Estimates for ideal, clean interfaces

At the ML-r2SCAN+rVV10 level, a tetragonal Ir3Si(101)/rhombohedral Ni3C(10-14) junction shows a work of separation of 4.32 J/m².
At the ML-r2SCAN+rVV10 level, a fcc Cu(100)/tetragonal GeO2(100) junction (remark: this method failed a lab check: work of separation) shows a work of separation of 0.85 J/m².
According to ML-r2SCAN+rVV10, an orthorhombic LaGaO3(100)/B3 BeTe(100) junction has a work of separation of 1.51 J/m².
At the ML-r2SCAN+rVV10 level, a tetragonal Nb4N5(001)/cubic KBr(110) junction (remark: this method failed a lab check: work of separation) shows a work of separation of 0.6 J/m².
According to ML-r2SCAN+rVV10, a cubic LaS(100)/α-V3S(110) junction has a work of separation of 1.88 J/m².
At the ML-r2SCAN+rVV10 level, the TaSi2(0001)–Ba(110) interface (remark: this method has passed no lab check, and failed one on pairs that react) shows a work of separation of 1.99 J/m².
At the ML-r2SCAN+rVV10 level, Fddd RuGa2(010) on R-3c TeO3(0001) shows a work of separation of 3.31 J/m².
At the ML-r2SCAN+rVV10 level, Pbcn Mo2C(101) on P6/mmm MgB2(10-10) shows a work of separation of 5.95 J/m².